Machine-learning estimates for real and hypothetical materials.

With ML-r2SCAN+rVV10 with HSE06 band edges, we obtain for TiAl(101) in contact with NaF(110) a φ_Bn of 1.9 eV.

Calculations on Fe(110) in contact with Sr-terminated SrHfO₃(101) with ML-r2SCAN+rVV10 with HSE06 band edges yield a φ_Bn of 2.0 eV.

With ML-r2SCAN+rVV10 with HSE06 band edges, we obtain for Fe(110) in contact with WO₃(010) a φ_Bn of -0.1 eV.

Calculations on Y(0001) in contact with BaO-terminated BaZrO₃(001) with ML-r2SCAN+rVV10 with HSE06 band edges yield a φ_Bn of 0.3 eV.

Calculations on Cu₃Au(111) in contact with Li₂CO₃(001) with ML-r2SCAN+rVV10 with HSE06 band edges yield a φ_Bn of 4.2 eV.

With ML-r2SCAN+rVV10 with HSE06 band edges, we obtain for Sn(100) in contact with WO₃(001) a φ_Bn of 0.2 eV.

Calculations on Tl(0001) in contact with LaAlO₃(101̄0) with ML-r2SCAN+rVV10 with HSE06 band edges yield a φ_Bn of 1.4 eV.

Calculations on Zn(0001) in contact with LaOBr(001) with ML-r2SCAN+rVV10 with HSE06 band edges yield a φ_Bn of 1.5 eV.

With ML-r2SCAN+rVV10 with HSE06 band edges, we obtain for Sb(0001) in contact with zinc blende-type BN(110) a φ_Bn of 2.4 eV.

Calculations on TiN(001) on BaO(110) (rock salt structure) with ML-r2SCAN+rVV10 with HSE06 band edges yield a φ_Bn of -0.1 eV.

Calculations on Fe(110) in contact with YOF(0001) with ML-r2SCAN+rVV10 with HSE06 band edges yield a φ_Bn of 2.7 eV.

Calculations on Al3Sc(111) on Pb-ended PbTiO3(100) (tetragonal perovskite structure) with ML-r2SCAN+rVV10 with HSE06 band edges yield a φ_Bn of 0.8 eV.

Calculations on Cu(111) in contact with LiGaO₂(100) with ML-r2SCAN+rVV10 with HSE06 band edges yield a φ_Bn of 1.9 eV.

Calculations on Pd(001) in contact with HfSiO₄(101) with ML-r2SCAN+rVV10 with HSE06 band edges yield a φ_Bn of 4.3 eV.

Calculations on TiN(001) in contact with polar orthorhombic hafnia-type ZrO₂(110) with ML-r2SCAN+rVV10 with HSE06 band edges yield a φ_Bn of 1.5 eV.

Calculations on CuAu(101) in contact with CaO(001) with ML-r2SCAN+rVV10 with HSE06 band edges yield a φ_Bn of 3.2 eV.

With ML-r2SCAN+rVV10 with HSE06 band edges, we obtain for Ir(001) in contact with Hf-terminated SrHfO₃(010) a φ_Bn of 3.1 eV.

Calculations on Ta(110) on NaCl(001) (rock salt structure) with ML-r2SCAN+rVV10 with HSE06 band edges yield a φ_Bn of 2.1 eV.

With ML-r2SCAN+rVV10 with HSE06 band edges, we obtain for Cu₃Au(111) in contact with CeO₂(110) a φ_Bn of 1.0 eV.

With ML-r2SCAN+rVV10 with HSE06 band edges, we obtain for Pt(001) in contact with TiO2-terminated BaTiO₃(001) a φ_Bn of 0.5 eV.

Calculations on Ag(001) in contact with CaSnO₃(001) with ML-r2SCAN+rVV10 with HSE06 band edges yield a φ_Bn of 0.9 eV.

With ML-r2SCAN+rVV10 with HSE06 band edges, we obtain for Pt(001) in contact with α-cristobalite-type SiO₂(001) a φ_Bn of 4.1 eV.

With ML-r2SCAN+rVV10 with HSE06 band edges, we obtain for CuZn(110) in contact with SrHfO₃(001) a φ_Bn of 2.2 eV.

Calculations on Cu(001) on AlF3(11−20) (rhombohedral trifluoride structure) with ML-r2SCAN+rVV10 with HSE06 band edges yield a φ_Bn of 1.6 eV.

Calculations on Be(0001) in contact with MgO(110) with ML-r2SCAN+rVV10 with HSE06 band edges yield a φ_Bn of 2.7 eV.

Calculations on Ni(111) on Li2CO3(001) (zabuyelite structure) with ML-r2SCAN+rVV10 with HSE06 band edges yield a φ_Bn of 4.1 eV.

With ML-r2SCAN+rVV10 with HSE06 band edges, we obtain for Ti(0001) in contact with Ca-terminated CaZrO₃(010) a φ_Bn of 0.8 eV.

With ML-r2SCAN+rVV10 with HSE06 band edges, we obtain for AgMg(110) in contact with YF₃(111) a φ_Bn of 3.0 eV.

With ML-r2SCAN+rVV10 with HSE06 band edges, we obtain for Ba(110) in contact with BaO-terminated BaSnO₃(001) a φ_Bn of -0.7 eV.

Calculations on Ag(001) in contact with β-gallia-type Ga₂O₃(010) with ML-r2SCAN+rVV10 with HSE06 band edges yield a φ_Bn of 1.4 eV.

Calculations on Cr(110) on SiC(110) (zinc blende structure) with ML-r2SCAN+rVV10 with HSE06 band edges yield a φ_Bn of 0.5 eV.

Calculations on Mo(110) in contact with ZrO2-terminated BaZrO₃(001) with ML-r2SCAN+rVV10 with HSE06 band edges yield a φ_Bn of 1.1 eV.